# Learned estimates of DFT results for known or invented materials (not calculations)

Q: What does an ML model of a learned potential give for amorphous As37Si13Se21S29?
A: The ρ_mass is 3.18 g/cm^3.

Task: estimate the ML model of the study of adsorption in HSE06+D4 (starting from r2SCAN+rVV10's structures) result for the (110) surface of Ti3Si (Fm-3m).
Answer: energy of adsorption of CO from the D4-corrected HSE06 hybrid functional -3.39 eV

Q: What does ML-DFT-r2SCAN give for an isolated Ga solute atom in Rh (P6_3/mmc)?
A: The enthalpy of solution from the pure element is -1.21 eV.

Q: What does ML-r2SCAN+rVV10 give for Fm-3m NaI(100) on P4/mbm Hf3Si2(110), fit 3 (remark: this method failed a lab check)?
A: The separation work is 0.99 J/m^2.